Estimated by a model fitted to DFT

According to estimated r²SCAN+rVV10, a film of hexagonal MoN(10-10) on orthorhombic LaAsTe(001) (remark: this method failed a lab check: work of separation) has a work of separation of 1.32 J/m².
At the estimated r²SCAN+rVV10 level, CuZn(110) on a Ta2O5(100) substrate (remark: this method failed a lab check: a work of adhesion's change between two substrates) shows a work of separation of 0.75 J/m².
At the estimated r²SCAN+rVV10 level, a film of trigonal Zr5Te6(11-20) on rhombohedral RbDyS2(0001) (remark: this method failed a lab check: work of separation) shows a work of separation of 0.33 J/m².
At the estimated r²SCAN+rVV10 level, a film of tetragonal VNi3(112) on cubic Ni(100) shows a work of separation of 5 J/m².
At the estimated r²SCAN+rVV10 level, a film of hexagonal MoSe2(0001) on cubic K2Te(110) shows a work of separation of 0.27 J/m².
According to estimated r²SCAN+rVV10, a film of cubic LaMg2(111) on tetragonal MnIr(101) has a work of separation of 2.8 J/m².
According to estimated r²SCAN+rVV10, a film of cubic Co2MnSi(110) on orthorhombic Hf3AlN(001) has a work of separation of 3.63 J/m².
According to estimated r²SCAN+rVV10, W(110) on a corundum-type Ga2O3(11−20) substrate (remark: this method failed a lab check: a work of adhesion's change between two substrates) has a work of separation of 2.59 J/m².